Q: What does ML-r2SCAN meta-GGA give for the neutral C vacancy in C3CsMnN3Se3 (P2_1/c, no. 14) (at the C-rich extreme)?
A: The energy of formation is 1.33 eV.

Q: What does ML-r2SCAN+U give for the neutral O vacancy in AsFeO4 (C222_1, no. 20) (at the O-rich extreme)?
A: The energy of formation is 2.68 eV.

Task: estimate the ML-r2SCAN+rVV10 result for Fm-3m PbSe(100) on P-1 CaGe2O5(10-1) (remark: this method failed a lab check).
Answer: work per unit area to separate the interface into two free surfaces 0.72 J/m^2

Task: estimate the ML-r2SCAN+rVV10 with HSE06 band edges result for a Ni(111)/BeAl2O4(101) stack.
Answer: Schottky barrier to the conduction band 4.72 eV

Task: estimate the ML-RPBE result for a Fe4Si2Ti(001) slab (P4/mmm, no. 123).
Answer: DFT-RPBE adsorption energy E_ads of H -0.35 eV

Q: What does ML-r2SCAN+rVV10 give for AsBa4I5 (C2/m, no. 12)?
A: The modulus of rigidity is 8.7 GPa.

Q: What does ML-r2SCAN+rVV10 give for As3SSeTeY6 (Pmma, no. 51)?
A: The modulus of rigidity is 52 GPa.

Q: What does ML-r2SCAN meta-GGA give for AsFe4Si3Sr8 (Cm, no. 8)?
A: The modulus of rigidity is 15.8 GPa.

Q: What does ML-DFT (PBEsol) give for the neutral Au vacancy in Au15Nb2Pd3Ta (P4/mmm, no. 123) (at the Au-rich extreme)?
A: The energy of formation is 0.55 eV.

Task: estimate the ML-r2SCAN with HSE06 band edges result for a HfH2 contact on Si(001) (remark: this method failed a lab check).
Answer: Schottky barrier to the conduction band 0.24 eV

Q: What does ML-r2SCAN meta-GGA give for BN9Nb4Sc3Zr3 (P1, no. 1)?
A: The plasma energy is 3.80 eV.

Q: What does ML-r2SCAN meta-GGA give for Co2I12K6Sr (P-3m1, no. 164)?
A: The electronic contribution to the dielectric constant from r2SCAN is 3.33.